crystal; space group; system; method; remark; transition level above valence band (+1/0) [eV]
Ag₂MoO₄ (silver(I) molybdate); P1̄; antisite silver on the molybdenum sublattice (AgMo); ML-r²SCAN with HSE06 band edges; further charges may be stable; 0.44
Al1 Au1 Te2; Ibam; oxygen on the tellurium site (OTe); ML-r²SCAN+rVV10 with HSE06 band edges; further charges may be stable; 0.01
LiSi4As4; P1; Si vacancy; ML-hybrid DFT (HSE06); further charges may be stable; 0.20
langasite-type Ca₃Al₃NbSi₂O₁₄; -; lithium interstitial (Liᵢ); ML-hybrid DFT (HSE06); further charges may be stable; 4.63
Se (selenium); P3₁21; substitutional iodine impurity (ISe); ML-r²SCAN+rVV10 with HSE06 band edges; further charges may be stable; 0.72
Hf3 N2 O3; Cm; bromine on the oxygen site (BrO); ML-hybrid DFT (HSE06); further charges may be stable; 3.69
ordered Sn₀.₅Ge₀.₅Se; P2; vacant selenium site (VSe); ML-r²SCAN+rVV10 with HSE06 band edges; further charges may be stable; 0.37
O2 Sc2 Se1; P3̄m1; vacant selenium site (VSe); ML-r²SCAN with HSE06 band edges; further charges may be stable; 1.82